## I222 Ag2BaSnS4(001) on Ia-3d Y3Al5O12(110)
ML-r2SCAN+rVV10 with HSE06 band edges results
valence band discontinuity ΔEv (positive if higher in the film): 3.0 eV

## InAl2P3 (space group Cc), Rh atom occupying an Al lattice site (RhAl)
ML-DFT-HSE06 results
remark: further charges may be stable
trap level Et − Ev (+1/0): 0.6 eV

## Sr2CoVO6 (space group Fm-3m)
ML-HSE06, on the structure from r2SCAN+U results
electronic contribution to the dielectric constant: 6.6

## Pb2Ta2O7 (space group Cmc21)
ML-DFT-HSE06 results
predicted energy band gap: 3.7 eV

## AlGe2C2N (space group Cmc2_1)
ML-DFT-r2SCAN results
predicted energy band gap: 2.6 eV

## AsSbTeSe glass (atomic ratio As:Sb:Te:Se = 36:7:14:43)
ML-r2SCAN+D3 results
remark: a learned potential made the glass
predicted band gap Eg excluding band-tail states: 1.4 eV

## MgRhIrSi (space group F-43m)
ML-DFT-r2SCAN results
predicted energy band gap: 0.0 eV

## Ga3HoO6 (space group Pna2_1)
ML-DFT-HSE06 results
remark: 4f levels left out
predicted energy band gap: 4.7 eV

## Re(0001) on anti-CdI2-type Ta2C(01−11)
ML-r2SCAN+rVV10 results
remark: this method failed a lab check
separation work: 4.7 J/m²

## Fe3Mg/amorphous Al2O3, interfacial oxygen 4.5 nm⁻²
ML-DFT-r2SCAN results
remark: a learned potential made the glass
work of adhesion Wad for rigid separation: 2.7 J/m²

## SiAsTeSeS glass (atomic ratio Si:As:Te:Se:S = 7:35:28:27:3)
ML-r2SCAN+D3 results
remark: a learned potential made the glass
predicted band gap Eg excluding band-tail states: 1.4 eV

## interface of β-Al0.75Ga1.25O3 with β-Al1.25Ga0.75O3, pseudomorphic on β-Al0.5Ga1.5O3(010)
an ML model of a dielectric-dependent hybrid + SOC results
remark: this method failed a lab check
valence band discontinuity ΔEv (positive if higher in the first layer): 0.1 eV

## Sc7HfV7O28(CO4) (space group Fmm2), (010) slab
ML-DFT-r2SCAN results
surface energy γ: 0.7 J/m²

## Ca2GdTaO6 (space group C2/m)
ML-r2SCAN+U results
effective mass of electrons: 1.0 mₑ

## Ac2HfMg2Ga5Ag3 (space group P31m)
ML-DFT-r2SCAN results
bulk resistivity at room temperature: 44 micro-ohm cm

## YCuPO4 (space group C2/c), neutral P vacancy, P-rich
ML-DFT-r2SCAN results
formation enthalpy: 4.1 eV